Compound; Method; Remark; Result
Zn₀.₆₈₇₅Mg₀.₃₁₂₅S₀.₁₈₇₅Se₀.₈₁₂₅/gallium arsenide heterojunction on GaAs(001); ML-HSE06 + spin-orbit coupling; this method failed a lab check; barrier height for holes going from Zn₀.₆₈₇₅Mg₀.₃₁₂₅S₀.₁₈₇₅Se₀.₈₁₂₅ to GaAs -1.27 eV
GaAs₀.₇₅P₀.₂₅/germanium heterojunction on Ge(110); ML-HSE06 + spin-orbit coupling; this method failed a lab check; barrier height for holes going from GaAs₀.₇₅P₀.₂₅ to Ge -0.67 eV
GaAs₀.₁₂₅P₀.₈₇₅/In₀.₁₂₅Al₀.₈₇₅P heterojunction on Ge(110); ML-HSE06 + spin-orbit coupling; this method failed a lab check; barrier height for holes going from GaAs₀.₁₂₅P₀.₈₇₅ to In₀.₁₂₅Al₀.₈₇₅P 0.59 eV
In₀.₈₇₅Al₀.₁₂₅As/gallium antimonide heterojunction on In₀.₈₇₅Al₀.₁₂₅As(001); ML-HSE06 + spin-orbit coupling; this method failed a lab check; barrier height for holes going from In₀.₈₇₅Al₀.₁₂₅As to GaSb -0.72 eV
In₀.₆₈₇₅Al₀.₃₁₂₅As/InAs₀.₇₅Sb₀.₂₅ heterojunction on InP(001); ML-HSE06 + spin-orbit coupling; this method failed a lab check; barrier height for holes going from In₀.₆₈₇₅Al₀.₃₁₂₅As to InAs₀.₇₅Sb₀.₂₅ -0.60 eV
In₀.₁₈₇₅Ga₀.₈₁₂₅As₀.₂₅Sb₀.₇₅/In₀.₄₃₇₅Al₀.₅₆₂₅As heterojunction on InP(001); ML-HSE06 + spin-orbit coupling; this method failed a lab check; barrier height for holes going from In₀.₁₈₇₅Ga₀.₈₁₂₅As₀.₂₅Sb₀.₇₅ to In₀.₄₃₇₅Al₀.₅₆₂₅As 1.03 eV
In0.9375Ga0.0625As0.5P0.5/AlAs0.1875Sb0.8125 on Zn0.375Mg0.625Se(001); ML-HSE06 + spin-orbit coupling; this method failed a lab check; barrier height for holes going from In₀.₉₃₇₅Ga₀.₀₆₂₅As₀.₅P₀.₅ to AlAs₀.₁₈₇₅Sb₀.₈₁₂₅ -0.50 eV
In₀.₂₅Ga₀.₇₅P/In₀.₂₅Al₀.₇₅As heterojunction on GaP(001); ML-HSE06 + spin-orbit coupling; this method failed a lab check; barrier height for holes going from In₀.₂₅Ga₀.₇₅P to In₀.₂₅Al₀.₇₅As -0.27 eV
gallium antimonide/In₀.₅Al₀.₅P heterojunction on Al₀.₃₇₅Ga₀.₆₂₅P(110); ML-HSE06 + spin-orbit coupling; this method failed a lab check; barrier height for holes going from GaSb to In₀.₅Al₀.₅P 1.90 eV
AlSb/GaAs0.3125P0.6875 on GaAs(001); ML-HSE06 + spin-orbit coupling; this method failed a lab check; barrier height for holes going from AlSb to GaAs₀.₃₁₂₅P₀.₆₈₇₅ 0.85 eV
aluminum nitride/In₀.₁₂₅Al₀.₆₂₅Ga₀.₂₅N heterojunction on AlN(101̄0); ML-HSE06 + spin-orbit coupling; this method failed a lab check; barrier height for holes going from AlN to In₀.₁₂₅Al₀.₆₂₅Ga₀.₂₅N -0.59 eV
Al₀.₆₂₅Ga₀.₃₇₅N/In₀.₃₇₅Ga₀.₆₂₅N heterojunction on AlN(0001); ML-HSE06 + spin-orbit coupling; this method failed a lab check; barrier height for holes going from Al₀.₆₂₅Ga₀.₃₇₅N to In₀.₃₇₅Ga₀.₆₂₅N -1.01 eV
GaAs₀.₅Sb₀.₅/InAs₀.₈₁₂₅P₀.₁₈₇₅ heterojunction on GaAs(001); ML-HSE06 + spin-orbit coupling; this method failed a lab check; barrier height for holes going from GaAs₀.₅Sb₀.₅ to InAs₀.₈₁₂₅P₀.₁₈₇₅ 0.37 eV
In₀.₆₂₅Al₀.₃₇₅P/In₀.₃₁₂₅Al₀.₆₈₇₅As heterojunction on GaAs₀.₉₃₇₅Sb₀.₀₆₂₅(001); ML-HSE06 + spin-orbit coupling; this method failed a lab check; barrier height for holes going from In₀.₆₂₅Al₀.₃₇₅P to In₀.₃₁₂₅Al₀.₆₈₇₅As -0.39 eV
In0.4375Al0.5625As0.75Sb0.25/In0.3125Ga0.6875As0.625P0.375 on GaAs(001); ML-HSE06 + spin-orbit coupling; this method failed a lab check; barrier height for holes going from In₀.₄₃₇₅Al₀.₅₆₂₅As₀.₇₅Sb₀.₂₅ to In₀.₃₁₂₅Ga₀.₆₈₇₅As₀.₆₂₅P₀.₃₇₅ 0.38 eV
In0.125Ga0.875As0.1875Sb0.8125/Zn0.625Mg0.375Se on InAs0.75P0.25(110); ML-HSE06 + spin-orbit coupling; this method failed a lab check; barrier height for holes going from In₀.₁₂₅Ga₀.₈₇₅As₀.₁₈₇₅Sb₀.₈₁₂₅ to Zn₀.₆₂₅Mg₀.₃₇₅Se 1.74 eV
indium phosphide/Al₀.₇₅Ga₀.₂₅As₀.₀₆₂₅Sb₀.₉₃₇₅ heterojunction on GaAs(001); ML-HSE06 + spin-orbit coupling; this method failed a lab check; barrier height for holes going from InP to Al₀.₇₅Ga₀.₂₅As₀.₀₆₂₅Sb₀.₉₃₇₅ -1.07 eV
Zn₀.₃₇₅Mg₀.₆₂₅S₀.₉₃₇₅Te₀.₀₆₂₅/zinc telluride heterojunction on Zn₀.₅Mg₀.₅S(110); ML-HSE06 + spin-orbit coupling; this method failed a lab check; barrier height for holes going from Zn₀.₃₇₅Mg₀.₆₂₅S₀.₉₃₇₅Te₀.₀₆₂₅ to ZnTe -1.97 eV
In₀.₈₇₅Ga₀.₁₂₅P/In₀.₃₁₂₅Al₀.₆₈₇₅As heterojunction on GaAs(001); ML-HSE06 + spin-orbit coupling; this method failed a lab check; barrier height for holes going from In₀.₈₇₅Ga₀.₁₂₅P to In₀.₃₁₂₅Al₀.₆₈₇₅As -0.12 eV
Al₀.₅₆₂₅Ga₀.₄₃₇₅Sb/AlAs₀.₅₆₂₅Sb₀.₄₃₇₅ heterojunction on InAs(001); ML-HSE06 + spin-orbit coupling; this method failed a lab check; barrier height for holes going from Al₀.₅₆₂₅Ga₀.₄₃₇₅Sb to AlAs₀.₅₆₂₅Sb₀.₄₃₇₅ 0.42 eV
germanium/Si₀.₀₃₁₂₅Ge₀.₉₆₈₇₅ heterojunction on GaAs(110); ML-HSE06 + spin-orbit coupling; this method failed a lab check; barrier height for holes going from Ge to Si₀.₀₃₁₂₅Ge₀.₉₆₈₇₅ 0.01 eV
In₀.₁₈₇₅Ga₀.₈₁₂₅As₀.₆₈₇₅Sb₀.₃₁₂₅/In₀.₄₃₇₅Ga₀.₅₆₂₅As heterojunction on InP(001); ML-HSE06 + spin-orbit coupling; this method failed a lab check; barrier height for holes going from In₀.₁₈₇₅Ga₀.₈₁₂₅As₀.₆₈₇₅Sb₀.₃₁₂₅ to In₀.₄₃₇₅Ga₀.₅₆₂₅As 0.29 eV
Al0.125Ga0.875As0.0625P0.9375/Al0.6875Ga0.3125As on GaAs(001); ML-HSE06 + spin-orbit coupling; this method failed a lab check; barrier height for holes going from Al₀.₁₂₅Ga₀.₈₇₅As₀.₀₆₂₅P₀.₉₃₇₅ to Al₀.₆₈₇₅Ga₀.₃₁₂₅As 0.06 eV
In₀.₁₂₅Al₀.₈₇₅As/Ga₀.₃₇₅Al₀.₆₂₅As heterojunction on InAs₀.₉₃₇₅Sb₀.₀₆₂₅(110); ML-HSE06 + spin-orbit coupling; this method failed a lab check; barrier height for holes going from In₀.₁₂₅Al₀.₈₇₅As to Ga₀.₃₇₅Al₀.₆₂₅As -0.17 eV